Estimated by a model fitted to DFT

[estimated r²SCAN+rVV10] monoclinic Ni3Sn4(20-1)/orthorhombic GeSe(100) (remark: this method failed a lab check: work of separation): interface separation energy = 0.9 J/m2
[estimated r²SCAN+rVV10] monoclinic VS4(11-1)/orthorhombic PbBr2(001): interface separation energy = 0.3 J/m2
[estimated r²SCAN+rVV10] rhombohedral Ca2AsI(0001)/hexagonal CaP(10-10): interface separation energy = 0.7 J/m2
[estimated r²SCAN+rVV10] Sr(001) on BiOCl(001) (matlockite structure) (remark: this method failed a lab check: a work of adhesion's change between two substrates): work of interfacial separation per unit area = 0.8 J/m2
[estimated r²SCAN+rVV10] inverse perovskite Ti3AlN(110)/cubic Ge(100) (remark: this method failed a lab check: work of separation): interface separation energy = 4.2 J/m2
[estimated r²SCAN+rVV10] NaCl-type NdN(100)/hexagonal GaN(10-10): interface separation energy = 1.5 J/m2
[estimated r²SCAN+rVV10] body-centered cubic Li(100)/hexagonal Ti(0001): interface separation energy = 1.8 J/m2
[estimated r²SCAN+rVV10] orthorhombic TiSi(210)/orthorhombic CdP2(010) (remark: this method failed a lab check: work of separation): interface separation energy = 1.2 J/m2
[estimated r²SCAN+rVV10] orthorhombic ZrPtGe(001)/tetragonal SnO(001) (remark: this method failed a lab check: work of separation): interface separation energy = 1.2 J/m2
[estimated r²SCAN+rVV10] Pb(111)/VC(001) (remark: this method has passed no lab check, and failed one on pairs that react): work of interfacial separation per unit area = 0.9 J/m2
[estimated r²SCAN+rVV10] Zr(0001)/YSi(010) (remark: this method has passed no lab check, and failed one on pairs that react): work of interfacial separation per unit area = 2.4 J/m2
[estimated r²SCAN+rVV10] tetragonal Ta2Se(001)/A15 Nb3Au(100): interface separation energy = 1.6 J/m2